Machine-learning estimates for real and hypothetical materials

ML-r2SCAN+rVV10 with HSE06 band edges run on YPO4(100) (zircon type) covered by Cd(0001) finished: electron barrier = 3.16 eV